Surrogate-model predictions

We ran ML-r²SCAN+rVV10 on Ni3N(10-11)/Co2AlSi2(01-11) and found that its separation work is 4.12 J/m^2. When In(001)/NaMgF3(010) is calculated with ML-r²SCAN+rVV10 (remark: this method failed a lab check: work of separation), the separation work is 0.29 J/m^2.